Formula; Space group; Case; Functional; Remark; Result
NiWO4; P2/c, no. 13; -; ML-PBEsol+U; -; static ε_r 15.7
Nb2Co3Zn3; Pmmm; -; ML-DFT-r2SCAN; -; bulk modulus B 158 GPa
interface of Ga0.5Al0.5As with AlP0.9375As0.0625 (substrate: GaAs(001)); -; -; ML-HSE06+SOC; this method failed a lab check; conduction-band edge of the second layer above that of the first layer -0.68 eV
monolayer arsenene on Zn(10-10); -; -; ML-r²SCAN+rVV10 with HSE06 band edges; this method failed a lab check; Schottky barrier height for electrons 0.74 eV
Bi2CdO4; R-3m, no. 166; -; ML-HSE06+D3; -; predicted band gap 3.27 eV
Eu3Bi4O12; Im-3m, no. 229; -; ML-DFT-r2SCAN; -; resistivity ρ at 300 K 71 uOhm cm
amorphous W77Mo23 oxide; -; -; ML-r²SCAN+rVV10; a learned potential made the glass; E 38.5 GPa
ErPt3 contact to ZnO(000-1); -; -; ML-DFT-r2SCAN; -; specific interfacial energy -0.20 J m⁻²
glassy Te39Se34P20Ge7; -; -; ML-r²SCAN+rVV10; a learned potential made the glass; E 17.2 GPa
La15Dy8Y5Cu4; Imm2; -; ML-DFT-r2SCAN; 4f levels left out; predicted band gap 0.00 eV
glassy Ta2O5-SiO2-Al2O3 (26.1 mol% SiO2 and 9.6 mol% Al2O3, balance Ta2O5); -; -; ML-DFT-r2SCAN; a learned potential made the glass; static dielectric constant 13.5
amorphous Sn71K29 oxide; -; -; ML-r²SCAN+rVV10; a learned potential made the glass; E 75 GPa
Ta2AlC contact to β-Ga2O3(100); -; -; ML-r²SCAN with HSE06 band edges; this method failed a lab check; Schottky barrier height for electrons 0.10 eV
Pm-3m NbRh3(110) on I4/mmm CaO2(001); -; -; ML-r²SCAN+rVV10 with HSE06 band edges; this method failed a lab check; Schottky barrier height for electrons 3.46 eV
Pt(001)/LiCl(110) stack; -; -; ML-r²SCAN+rVV10 with HSE06 band edges; -; Schottky barrier height for electrons 4.41 eV
glassy La2O3-doped GeO2 (3.6 mol% La2O3); -; -; ML-DFT-r2SCAN; a learned potential made the glass; predicted gap with tail states 3.65 eV
RuAl(110)/ZnO(10−10) stack; -; -; ML-r²SCAN+rVV10 with HSE06 band edges; -; Schottky barrier height for electrons -0.01 eV
La2CaNi2; P4/mbm, no. 127; (001) facet; ML-RPBE; -; RPBE adsorption energy of H -0.54 eV
Pt3Sn(111)/YOF(0001) stack; -; -; ML-r²SCAN+rVV10 with HSE06 band edges; -; Schottky barrier height for electrons 3.85 eV
C18H14ISb3; P-1, no. 2; -; ML-r²SCAN+rVV10; -; hole effective mass m_h* 3.6 m0
K(110)/WSi-terminated W5Si3(110) stack; -; -; ML-r²SCAN+rVV10; this method failed a lab check; ideal work of separation 1.24 J m⁻²
AgZnScTe3; R3m, no. 160; Te-on-Sc antisite; ML-DFT-HSE06; further charges may be stable; (0/-) level relative to the valence band maximum 0.44 eV
amorphous Si97Al3 oxynitride with 6% N; -; -; an ML model of a learned potential; -; mass density (ρ) 2.27 g cm⁻³
MgSn2; P-3m1; -; ML-DFT-r2SCAN; -; resistivity ρ at 300 K 17.5 uOhm cm
a-SiO2/(Pa,Nd)O_x/a-HfO2 (Pa:Nd = 75:25 in the interlayer); -; -; ML-DFT-r2SCAN; "a learned potential made the glass; this method failed a lab check; the HfO2 is largely crystalline"; ΔV_th -0.224 V
Ba5Bi2P2PtO15; Pm, no. 6; -; ML-DFT-r2SCAN; -; hole effective mass m_h* 3.19 m0
C5H5N3O4; P21/c; (111) surface, from the bulk band edges; ML-DFT-HSE06; -; ionization potential (IP) 7.35 eV
AlWOsZn; F-43m, no. 216; (110) facet; ML-DFT-r2SCAN; -; E_surf 1.78 J m⁻²
glassy Si0.51Sr0.24Sc0.2Ti0.05OxNy (N/(N+O) = 0.14); -; -; ML-DFT-r2SCAN; a learned potential made the glass; ΔE_f -2.94 eV/atom
R3c BaB2O4(11-20) on Fddd RuAl2(001), fit 2; -; -; ML-r²SCAN+rVV10 with HSE06 band edges; -; valence-band edge of the film above that of the substrate -4.87 eV
SrAl2O(BO3)2; P21/m; -; ML-DFT-r2SCAN; without LO-TO splitting; highest phonon wavenumber at q = 0 (without LO–TO splitting) 1419 cm^-1
BiSc3O6; P21/m; -; ML-DFT-r2SCAN; -; hole effective mass m_h* 2.40 m0